Estimates for ideal, clean interfaces

surrogate r2SCAN+rVV10 run on cubic LaAlO3(110) covered by Pt2B(0001) (remark: this method failed a lab check: work of separation) finished: W_sep = 1.42 J m-2
surrogate r2SCAN+rVV10 run on LiZnP(110) covered by CoAsS(010) finished: W_sep = 0.82 J m-2